AsBiMg2O6 (No. 62), T/K = 300
functional: ML-DFT-r2SCAN
lattice thermal conductivity without isotope scattering: 3.4 W m-1 K-1

GaLaO6Se (No. 149), T/K = 300
functional: ML-r²SCAN+U
lattice thermal conductivity without isotope scattering: 7.4 W m-1 K-1

Br3KMg (No. 62), T/K = 300
functional: ML-r²SCAN+rVV10
lattice thermal conductivity without isotope scattering: 0.99 W m-1 K-1

K2O2 (No. 189), T/K = 300
functional: ML-r²SCAN+rVV10
lattice thermal conductivity without isotope scattering: 3.07 W m-1 K-1

BaSnSb2S6 (R-3), at 300 K
functional: ML-DFT-r2SCAN
lattice thermal conductivity without isotope scattering: 0.92 W m-1 K-1

Au2Cu2S4Ti (No. 121), T/K = 300
functional: ML-DFT-r2SCAN
lattice thermal conductivity without isotope scattering: 0.64 W m-1 K-1

P4Te3Se3 (Cm), temperature: 300
functional: ML-r²SCAN+rVV10
isotopically pure average lattice thermal conductivity at 300 K (r2SCAN, BTE): 1.65 W m-1 K-1

Pd2AgSnP7 (P-1)
functional: ML-DFT-r2SCAN
isotopically pure average lattice thermal conductivity at 300 K (r2SCAN, BTE): 4.3 W m-1 K-1

Fe2S4Zn (No. 40), T/K = 300
functional: ML-DFT-r2SCAN
lattice thermal conductivity without isotope scattering: 6.2 W m-1 K-1

IOSm (No. 216), temperature: 300
functional: ML-DFT-r2SCAN
isotopically pure average lattice thermal conductivity at 300 K (r2SCAN, BTE): 5.2 W m-1 K-1

MgPb3S2Se2 (No. 121), T/K = 300
functional: ML-DFT-r2SCAN
lattice thermal conductivity without isotope scattering: 0.91 W m-1 K-1

C12H16BrNO3 (P-1), at 300 K
functional: ML-DFT-r2SCAN
lattice thermal conductivity without isotope scattering: 1.29 W m-1 K-1

SrBe2P2 (P-3m1)
functional: ML-DFT-r2SCAN
isotopically pure average lattice thermal conductivity at 300 K (r2SCAN, BTE): 16.2 W m-1 K-1

CaMgS2 (No. 122), T/K = 300
functional: ML-r²SCAN+rVV10
lattice thermal conductivity without isotope scattering: 6.9 W m-1 K-1

Al2As4MgSn (No. 121)
functional: ML-r²SCAN+rVV10
isotopically pure average lattice thermal conductivity at 300 K (r2SCAN, BTE): 22.4 W m-1 K-1

As3O12Pt2Rb (No. 148), temperature: 300
functional: ML-DFT-r2SCAN
isotopically pure average lattice thermal conductivity at 300 K (r2SCAN, BTE): 3.5 W m-1 K-1

RbReO4 (I41/a), at 300 K
functional: ML-DFT-r2SCAN
lattice thermal conductivity without isotope scattering: 0.81 W m-1 K-1

ordered Mg0.75Hg0.25GaAgSe3 (No. 8)
functional: ML-r²SCAN+rVV10
isotopically pure average lattice thermal conductivity at 300 K (r2SCAN, BTE): 0.60 W m-1 K-1

Rb2WBr2F4 (P-1), at 300 K
functional: ML-r²SCAN+U
lattice thermal conductivity without isotope scattering: 0.62 W m-1 K-1

ordered AgInTe1.5Se0.5 (No. 5)
functional: ML-r²SCAN+rVV10
isotopically pure average lattice thermal conductivity at 300 K (r2SCAN, BTE): 1.07 W m-1 K-1

Ga2K5Mg6O15Re (No. 2), temperature: 300
functional: ML-DFT-r2SCAN
isotopically pure average lattice thermal conductivity at 300 K (r2SCAN, BTE): 2.89 W m-1 K-1

Ca5In6O8Br12 (Immm)
functional: ML-DFT-r2SCAN
isotopically pure average lattice thermal conductivity at 300 K (r2SCAN, BTE): 1.12 W m-1 K-1

Bi2O7Sn2 (No. 227)
functional: ML-DFT-r2SCAN
isotopically pure average lattice thermal conductivity at 300 K (r2SCAN, BTE): 1.75 W m-1 K-1

B2ClO4Rh (No. 216), T/K = 300
functional: ML-DFT-r2SCAN
lattice thermal conductivity without isotope scattering: 23.3 W m-1 K-1